Properties predicted by machine learning for known or invented materials (not calculations).

We ran ML-r2SCAN+rVV10 on the interface between CuZn(110) and N-ended Ti₃AlN(001) (remark: this method failed a lab check) and found that its work of separation is 2.44 J/m².
When 1L PtS₂/TaN(100) is calculated with ML-r2SCAN+rVV10 with HSE06 band edges (remark: this method failed a lab check), the electron barrier is 1.13 eV.
We ran ML-r2SCAN+U on monoclinic ordered Hf₀.₅Zr₀.₅CuO₃ (#14) and found that its bulk modulus is 199 GPa.
When 1L HfS₂/NbN(100) is calculated with ML-r2SCAN+rVV10 with HSE06 band edges (remark: this method failed a lab check), the electron barrier is 0.25 eV.
We ran ML-r2SCAN meta-GGA on h-InMnO₃ (#185) and found that its static dielectric constant is 17.2.
We ran ML-r2SCAN meta-GGA on amorphous (Si₀.₇₄Zr₀.₁₅Ti₀.₁₁)O₂ (remark: a learned potential made the glass) and found that its static dielectric constant is 5.83.
We ran ML-r2SCAN with HSE06 band edges on aluminum replacing silicon (Al_Si) in tetragonal S₂Si (#122) (remark: further charges may be stable) and found that its transition level above valence band (0/-1) is 0.92 eV.
When a neutral calcium vacancy (V_Ca) in tetragonal CaIrSn (#129) (at the Ca-rich extreme) is calculated with ML-r2SCAN meta-GGA, the formation energy is 2.81 eV.
When an oxygen vacancy (V_O) in rhombohedral Li₂O₁₁Ta₄ (#167) is calculated with ML-r2SCAN with HSE06 band edges (remark: further charges may be stable), the transition level above valence band (+1/0) is 4.37 eV.
We ran ML-r2SCAN+rVV10 on the (001) surface of Ag6RuRh2 (I4/mmm) and found that its work function is 4.31 eV.
When tetragonal PPt₅Tl (#123) is calculated with ML-r2SCAN, from the Fermi surface, the mean plasma frequency is 3.25 eV.
We ran ML-r2SCAN meta-GGA on a neutral barium vacancy (V_Ba) in orthorhombic ordered BaGa₁.₅Al₂.₅ (#72) (at the Ba-rich extreme) and found that its formation energy is 3.18 eV.